ML estimates for known or invented materials.

We ran ML-DFT-r2SCAN on the (3 1 -1) face of SnYSr2N3 [C2/m] and found that its ionization energy is 3.01 eV.
When the (1 0 2) face of BiMnSrH [P4/nmm] is calculated with ML-DFT-r2SCAN, the ionization energy is 3.68 eV.
We ran ML-DFT-r2SCAN on the (1 0 1) face of Zn11As4S4O17 [C2/c] and found that its ionization energy is 6.27 eV.
We ran ML-r2SCAN+rVV10 on the (1 0 -1) face of Na4V4H12Pd2C7O20 [P1] and found that its ionization energy is 4.46 eV.
When the (012) surface of CaNiAs2O7 [P21/c] is calculated with ML-r2SCAN+U, the ionization energy is 7.31 eV.
When the (2-10) surface of C9H8N2O7S [P-1] is calculated with ML-r2SCAN+rVV10, the ionization energy is 6.59 eV.
We ran ML-r2SCAN+rVV10 on the (0001) face of Pb2GeCl6 [P-3] and found that its ionization energy is 6.86 eV.
When the (0001) surface of RbHfAsSe [R3m] is calculated with ML-DFT-r2SCAN, the ionization energy is 1.32 eV.
We ran ML-DFT-r2SCAN on the (102) surface of BaHfP2 [I-42d] and found that its ionization energy is 3.93 eV.
When the (0 0 1) face of SnLa15Ba8O32 [I222] is calculated with ML-DFT-r2SCAN, the ionization energy is 2.48 eV.
When the (1 1 0) face of Ra2C2S6 [P21/c] is calculated with ML-DFT-r2SCAN, the ionization energy is 5.34 eV.
When the (10-14) face of SrNa4I6 [R-3c] is calculated with ML-r2SCAN+rVV10, the ionization energy is 6.17 eV.
We ran ML-r2SCAN+rVV10 on the (110) surface of Nd3AlSe6 [Cmc21] (remark: 4f levels left out) and found that its ionization energy is 5.22 eV.
When the (102) surface of Zr2TiPo2TeO3 [P4122] is calculated with ML-r2SCAN+rVV10, the ionization energy is 4.53 eV.
When the (0 1 0) face of MoBiSrCsSe6 [Pna21] is calculated with ML-DFT-r2SCAN, the ionization energy is 5.01 eV.
We ran ML-DFT-r2SCAN on the (1 0 1) face of Nd6O7S2 [P2/m] (remark: 4f levels left out) and found that its ionization energy is 5.08 eV.
We ran ML-DFT-r2SCAN on the (10-1) surface of Li2Mo4O13 [P-1] and found that its ionization energy is 8.08 eV.
We ran ML-r2SCAN+D4 on the (0001) face of WV2O8 [P-3m1] and found that its ionization energy is 9.12 eV.
We ran ML-r2SCAN+U on the (1 0 0) face of MnCaO2F2 [P2/c] and found that its ionization energy is 6.46 eV.
When the (0 1 0) face of Sn3Ga2CaTe4S5 [Pmn21] is calculated with ML-r2SCAN+rVV10, the ionization energy is 5.44 eV.
We ran ML-r2SCAN+rVV10 on the (1 0 0) face of BeHg2Te2S [Cmc21] and found that its ionization energy is 5.42 eV.
We ran ML-DFT-r2SCAN on the (1 1 0) face of BiYSrBaO6 [P222] and found that its ionization energy is 4.58 eV.
When the (100) surface of Ga2SiO5 [I41/amd] is calculated with ML-DFT-r2SCAN, the ionization energy is 7.74 eV.
We ran ML-DFT-r2SCAN on the (1 0 0) face of potassium borohydride (KBH4) [Cmcm] and found that its ionization energy is 6.96 eV.
We ran ML-DFT-r2SCAN on the (1 0 0) face of PtNa2Cs2O4 [C2/m] and found that its ionization energy is 1.82 eV.
When the (0 1 0) face of SnMgCaSiP4 [Pc] is calculated with ML-DFT-r2SCAN, the ionization energy is 4.87 eV.
We ran ML-r2SCAN+rVV10 on the (0 1 0) face of Zn2SbAcS2 [Cmc21] and found that its ionization energy is 4.81 eV.
We ran ML-r2SCAN+rVV10 on the (1 1 -1) face of cesium ditungstate (Cs2W2O7) [P21/c] and found that its ionization energy is 5.61 eV.
When the (0 0 1) face of SnRa2S4 [Pnma] is calculated with ML-r2SCAN+rVV10, the ionization energy is 4.82 eV.
When the (1 0 0) face of MoHfO5 [C2/c] is calculated with ML-DFT-r2SCAN, the ionization energy is 7.54 eV.
When the (20-1) surface of K2Mo2O7 [C2/m] is calculated with ML-DFT-PBEsol, the ionization energy is 7.01 eV.
When the (0001) face of Sc2Ge2S5 [P-3m1] is calculated with ML-r2SCAN+rVV10, the ionization energy is 6.20 eV.